Learned estimates of DFT results for real and hypothetical materials (not simulated directly):

Task: estimate the ML-r²SCAN+rVV10 result for Tl(0001) on MoSi-ended Mo3Si(001) (A15 structure) (remark: this method failed a lab check).
Answer: separation work 1.80 J/m^2

Task: estimate the ML-r²SCAN+rVV10 result for Cd (0001) on a V$_{2}$O$_{5}$ (001) substrate (remark: this method failed a lab check).
Answer: separation work 0.74 J/m^2

Q: What does ML-r²SCAN+rVV10 give for Co (0001) on a C49-structured TiSi$_{2}$ (111) substrate (remark: this method failed a lab check)?
A: The separation work is 3.62 J/m^2.

Q: What does ML-r²SCAN+rVV10 give for Sb (0001) on an Al-terminated Ti$_{2}$AlC (0001) substrate (remark: this method failed a lab check)?
A: The separation work is 0.81 J/m^2.

Q: What does ML-r²SCAN+rVV10 give for La (111) on an Al-terminated LiAlO$_{2}$ (101) substrate (remark: this method failed a lab check)?
A: The separation work is 2.10 J/m^2.

Task: estimate the ML-r²SCAN+rVV10 result for CoAl (110) on a Zr-terminated SrZrO$_{3}$ (010) substrate (remark: this method failed a lab check).
Answer: separation work 1.37 J/m^2

Q: What does ML-r²SCAN+rVV10 give for Cu3Au(111) on ScB2(10−11) (aluminium diboride structure) (remark: this method failed a lab check)?
A: The separation work is 2.89 J/m^2.

Task: estimate the ML-r²SCAN+rVV10 result for AgMg (110) on an AlF$_{3}$ (11−20) substrate (remark: this method failed a lab check).
Answer: separation work 0.48 J/m^2

Task: estimate the ML-r²SCAN+rVV10 result for NiAl (110) on an YB$_{6}$ (111) substrate (remark: this method failed a lab check).
Answer: separation work 1.95 J/m^2

Q: What does ML-r²SCAN+rVV10 give for Au (001) on an O-terminated PdCoO$_{2}$ (0001) substrate (remark: this method failed a lab check)?
A: The separation work is 2.02 J/m^2.

Q: What does ML-r²SCAN+rVV10 give for CuPd (110) on a MoSi-terminated Mo$_{3}$Si (001) substrate (remark: this method failed a lab check)?
A: The separation work is 3.83 J/m^2.

Task: estimate the ML-r²SCAN+rVV10 result for Fe(110) on Nb-ended NbB2(0001) (aluminium diboride structure) (remark: this method failed a lab check).
Answer: separation work 5.21 J/m^2

Q: What does ML-r²SCAN+rVV10 give for Al$_{3}$Sc (111) on a VN (110) substrate (remark: this method failed a lab check)?
A: The separation work is 3.06 J/m^2.

Q: What does ML-r²SCAN+rVV10 give for CuAu (101) on a Mo$_{2}$C (111) substrate (remark: this method failed a lab check)?
A: The separation work is 2.90 J/m^2.

Task: estimate the ML-r²SCAN+rVV10 result for Al (111) on a NbB (010) substrate (remark: this method failed a lab check).
Answer: separation work 3.82 J/m^2

Q: What does ML-r²SCAN+rVV10 give for Cu (111) on a LiF (001) substrate (remark: this method failed a lab check)?
A: The separation work is 0.37 J/m^2.

Q: What does ML-r²SCAN+rVV10 give for Fe(110) on Ta2B(101) (CuAl2 structure) (remark: this method failed a lab check)?
A: The separation work is 4.61 J/m^2.

Q: What does ML-r²SCAN+rVV10 give for Au(001) on Sn-ended Ti2SnC(0001) (211 MAX structure) (remark: this method failed a lab check)?
A: The separation work is 2.19 J/m^2.

Q: What does ML-r²SCAN+rVV10 give for Pb (001) on a corundum-structured In$_{2}$O$_{3}$ (11−20) substrate (remark: this method failed a lab check)?
A: The separation work is 0.79 J/m^2.

Q: What does ML-r²SCAN+rVV10 give for AgMg (110) on a SrHfO$_{3}$ (001) substrate (remark: this method failed a lab check)?
A: The separation work is 1.22 J/m^2.

Q: What does ML-r²SCAN+rVV10 give for Ir (001) on a Ni$_{2}$Si (210) substrate (remark: this method failed a lab check)?
A: The separation work is 4.95 J/m^2.

Task: estimate the ML-r²SCAN+rVV10 result for Al (001) on a NbC (001) substrate (remark: this method failed a lab check).
Answer: separation work 1.76 J/m^2

Task: estimate the ML-r²SCAN+rVV10 result for Al$_{3}$Sc (111) on a MgF$_{2}$ (100) substrate (remark: this method failed a lab check).
Answer: separation work 0.38 J/m^2

Q: What does ML-r²SCAN+rVV10 give for K (110) on a rutile-structured GeO$_{2}$ (110) substrate (remark: this method failed a lab check)?
A: The separation work is 1.45 J/m^2.